These calculated values have been blurred a little, so none is exact.

The approximate hybrid DFT (HSE06) number for the binding energy E_b for neutral defects (positive if bound) of the complex formed by P on the Si site and a Ge-site vacancy in zinc-blende Si0.5Ge0.5 (ordered alloy) (remark: P_Si–v_Ge(0) can rearrange into a lower defect; P_Si(+1) can rearrange into a lower defect; v_Ge(0) can rearrange into a lower defect) is 2.20 eV.
For the (3-/2-) thermodynamic transition level above the valence band edge for the complex formed by Nb on the Sn site and a Sn-site vacancy in tetragonal rutile tin(IV) oxide (remark: Nb_Sn–v_Sn can rearrange into a lower defect), the approximate hybrid DFT (HSE06) value is 1.84 eV.
The approximate DFT (r2SCAN) result for the (2-/-) thermodynamic transition level above the valence band edge of the complex formed by Mg on the B site and a N-site vacancy in cubic boron nitride is 5.10 eV.
The approximate hybrid DFT (HSE06) prediction for the energy of segregation from the silicon interior to the interface of N substituting for Ge or Si at the Si0.5Ge0.5/Si(110) heterointerface (1.19×10¹⁴ cm⁻²) (remark: another sort of site lies lower; the alloy is an ordered stand-in) is about -0.10 eV.
The table lists the approximate hybrid DFT (HSE06) binding energy E_b for neutral defects (positive if bound) for F on O's site next to P on Si's site in α-quartz SiO2 (P3221) (remark: the host may rearrange around F_O(0)) as about 4.67 eV.
According to approximate DFT (r2SCAN), the 3D migration energy barrier E_m for Mo diffusing interstitially in zinc-blende ZnTe (neutral) (remark: The search reached its limit of time before it had tried every likely hop, so a lower path is likelier than usual; At the highest saddle the closed shell isn't the lowest electronic state; If the spin changes on the way, to 4 unpaired electrons, the barrier in r2SCAN could be as low as 0.58 eV; If the spin changes on the way, to 4 unpaired electrons, the barrier in HSE06 could be as low as 0.59 eV; If the spin changes on the way, to 2 unpaired electrons, the barrier in r2SCAN in the smaller cell could be as low as 1.16 eV) equals about 1.38 eV.
Result for the complex formed by Ge on the Ga site and S on the N site in wurtzite gallium mononitride, approximate DFT (r2SCAN) level, E_rel (lowest found at r = 3.73 Å, q = +2, zero at the nearest pair): about -0.3 eV.
For a system consisting of Ga migration by the interstitial mechanism in SiC (P63mc, 4H, charge +3), the approximate DFT (r2SCAN) migration barrier within the (0 0 1) plane is about 1.62 eV.
Modelling Na diffusing interstitially in wurtzite gallium mononitride (+1 charge state) with approximate hybrid DFT (HSE06), one finds that the migration barrier along [0 0 1] is about 2.3 eV.
In the approximate DFT (r2SCAN) description of an interfacial Tl_Ge or Tl_Si defect in the Ge/Si(001) heterostructure (1.69×10¹⁴ cm⁻²), the energy of segregation from the silicon interior to the interface is -0.51 eV.
This section concerns the complex formed by Mg on the Si site and Ti on the Si site in 4H-carborundum, whose binding energy E_b for neutral defects (positive if bound) in approximate hybrid DFT (HSE06) is 0.18 eV.
Based on approximate DFT (r2SCAN), the segregation energy from bulk In0.25Ga0.75As for C substituting for As at the In0.25Ga0.75As/GaAs(001) heterointerface (1.56×10¹⁴ cm⁻²) is estimated at about 0.04 eV.
For a Σ27(115) grain boundary in Cu with S for its roomy atom, in a 2-fold cell, the approximate r2SCAN (Ansatz, on a learned potential's structure, grain ang: 13.5, mesh ang: 32, relaxed ang: 9) grain boundary segregation energy per defect is -0.69 eV.
The short answer is that the approximate r2SCAN (VASP, unrelaxed, k points: 2) change in electron Schottky barrier height for a-Ti0.50Si0.50/Si interface model 14 with As_Si in plane 4 (site 1, 4 Si in the first shell) is -0.46 eV.
